The following values are all machine-learning estimates of the named functional's results, rather than calculations or measurements. Some random noise has been added.

The ML-predicted HSE06 prediction for the binding energy (neutral pair relative to its separate neutral parts, positive if bound) of the nearest-neighbour configuration of the Ru-on-Hf substitution and the Ni_i defect in monoclinic HfO2 is 4.79 eV.
Estimated segregation energy per dopant atom for interstitial Cu placed at the amorphous HfO2-on-Si(001) interface (remark: an idealized interface; a learned potential made the glass) (ML-predicted r2SCAN): about -0.3 eV.
In this work, the interface segregation energy (lowest-energy interface site minus semiconductor bulk site) for the H_i defect where amorphous Sc2O3 meets Si3Ge(001) (remark: an idealized interface; a learned potential made the glass) at the ML-predicted r2SCAN level is -0.84 eV.
The defect binding energy (pair and separate parts all uncharged, positive means bound) that ML-predicted HSE06 assigns to the nearest-neighbour pair of Pt substituting for Te and the Cu adatom in monolayer MoTe2 is 0.9 eV.
We report the ML-predicted HSE06 binding energy (neutral pair relative to its separate neutral parts, positive if bound) for a pair of adjacent defects in GeO2 (P42/mnm) comprising the Li_i defect and an extra Ta atom between lattice sites as 0.0 eV.
For B-ended ZrB2(0001) (aluminium diboride structure) covered first with 10.3 B atoms per square nanometre and then with Na(110) (remark: this method has passed no lab check, and failed one on pairs that react), we find the ML-predicted r2SCAN+rVV10 film-substrate work of separation (including relaxation, with the impurity remaining on the surface where it is more stable) to be 1.8 J/m2.
Note that the ML-predicted r2SCAN relaxed interfacial work of separation for Ir(111) deposited over F at 10.2 atoms per nm² on In2O3(0001) (corundum structure) (remark: not checked against measurements) is 0.8 J/m².
We consider substitutional As on the Si site placed at the MoN-on-Si(110) interface (remark: an idealized interface), for which the ML-predicted r2SCAN interface segregation energy is -0.4 eV.
What does ML-predicted r2SCAN give for the relaxed adhesion energy (work per area to split the interface, minimized over which surface keeps the impurity) of NiAl(110) on TiC(110) (rock salt structure) with H at an areal density of 8.8 nm^-2 trapped beneath the film (remark: not checked against measurements)? 1.8 J/m².
Property: work of separation; system: Sn(100) bonded to Mo-ended Mo2B(001) (CuAl2 structure) with 8.2e14 atoms/cm² of Mn in between (remark: this method has passed no lab check, and failed one on pairs that react); ML-predicted r2SCAN+rVV10 value: 3.31 J/m2.
With the ML-predicted HSE06 functional, the defect-pair binding energy for one Ni atom in an interstitial position in the first coordination shell of a single Au atom replacing Ge in SiGe (remark: all defects neutral) works out to 1.7 eV.
